{"compound": "Y4MgO7", "space_group": "Cm", "method": "ML-r2SCAN meta-GGA", "strongest infrared line wavenumber [cm⁻¹]": 278}